Learned estimates of DFT results for materials that may not exist (not first-principles results)

We ran ML-HSE06 on Si<sub>0.59</sub>La<sub>0.21</sub>Al<sub>0.2</sub>O<sub>x</sub> glass (remark: a learned potential made the glass) and found that its estimated E<sub>g</sub> (with band tails) is 5.71 eV.
When MoB2O6 [Cm] is calculated with ML-r²SCAN, the ΔE<sub>f</sub> is -2.29 eV atom⁻¹.
When trigonal Ba<sub>2</sub>AlTaO<sub>6</sub> (barium aluminum tantalate) [P-3m1, trigonal] is calculated with ML-HSE06, the ε<sub>∞</sub> is 3.93.
When monoclinic NiCaGe<sub>2</sub>O<sub>6</sub> [P2<sub>1</sub>/c, monoclinic] is calculated with ML-r2SCAN+U, the effective mass of electrons is 0.40 m_0.
When R-3m GST124(0001) covered by Fm-3m gold(110) is calculated with ML-r2SCAN+rVV10 with HSE06 band edges (remark: this method failed a lab check), the n-type barrier height is -0.04 eV.
When HfTiNb2C2S2 [P4/mmm] is calculated with ML-GGA-PBEsol, the modulus of rigidity (G) is 110 GPa.
We ran ML-r2SCAN with HSE06 band edges on N on O's site in BaHf(PO4)2 [C2/m] (remark: further charges may be stable) and found that its acceptor level (0/-) above E<sub>v</sub> is 2.55 eV.
When orthorhombic Na<sub>2</sub>KPO<sub>4</sub> [Pmn2<sub>1</sub>, orthorhombic] is calculated with ML-r²SCAN, the modulus of rigidity (G) is 21.5 GPa.
We ran ML-HSE06 with spin–orbit coupling on the In<sub>0.5</sub>Al<sub>0.4375</sub>Ga<sub>0.0625</sub>As/Hg<sub>0.625</sub>Zn<sub>0.375</sub>S<sub>0.75</sub>Te<sub>0.25</sub> interface on a (001) GaP<sub>0.75</sub>Sb<sub>0.25</sub> substrate (remark: this method failed a lab check) and found that its conduction band offset E<sub>c</sub>(Hg<sub>0.625</sub>Zn<sub>0.375</sub>S<sub>0.75</sub>Te<sub>0.25</sub>) − E<sub>c</sub>(In<sub>0.5</sub>Al<sub>0.4375</sub>Ga<sub>0.0625</sub>As) is -0.93 eV.
When tetragonal IrOCl [P4<sub>2</sub>/m, tetragonal] is calculated with ML-r²SCAN, the hole effective mass is 2.06 m_0.
When the (110) surface of orthorhombic W<sub>8</sub>Sb<sub>16</sub>O<sub>47</sub>Se [Cmmm, orthorhombic] is calculated with ML-r²SCAN, the E<sub>vac</sub> − E<sub>VBM</sub> is 6.12 eV.
When SmMgSb [I4/mmm] is calculated with ML-r2SCAN, quasi-harmonic to first order, the α<sub>V</sub>/3 at 300 K (r2SCAN) is 13.1 ppm/°C.